# Properties predicted by machine learning for known or invented materials

ML-r2SCAN predicts that Rh2CuAl (Fm-3m) has a Poisson coefficient of 0.321. ML-r2SCAN predicts that IrMnTi₂ (Fm3̄m) has a Poisson coefficient of 0.286. ML-r2SCAN predicts that Zn₂Sr₆Eu (C2/m) has a Poisson coefficient of 0.251. ML-r2SCAN predicts that V6RhAl5 (Immm) has a Poisson coefficient of 0.243. ML-r2SCAN gives La3Mg2Fe (P-3m1) a Poisson coefficient of 0.290. ML-r2SCAN predicts that Zr3As4Si4 (Immm) has a Poisson coefficient of 0.246. ML-r2SCAN+U predicts that PdFe₂TbS₂O₄ (Cmmm) has a Poisson coefficient of 0.325. ML-r2SCAN gives Ba₂MgGd₂O₆ (R3̄m) a Poisson coefficient of 0.290. ML-r2SCAN+U+rVV10 predicts that ZrSeCl3 (C2/c) has a Poisson coefficient of 0.294. ML-r2SCAN+U predicts that Zr₂MnRbF₁₁ (C2/m) has a Poisson coefficient of 0.306. ML-r2SCAN predicts that Ca₂Li₂TeO₆ (C2/m) has a Poisson coefficient of 0.262. ML-r2SCAN gives ScMn6Fe (P2/m) a Poisson coefficient of 0.205. ML-r2SCAN predicts that AgP₂ (silver diphosphide) (Fm3̄m) has a Poisson coefficient of 0.362. ML-r2SCAN+rVV10 predicts that Bi₄Ga₂Ca₅Se₁₄ (P1̄) has a Poisson coefficient of 0.272. ML-r2SCAN gives Ta₁₂TeW₁₅S₂ (P4/mmm) a Poisson coefficient of 0.283. ML-r2SCAN gives NiPt3B2 (P2/m) a Poisson coefficient of 0.381.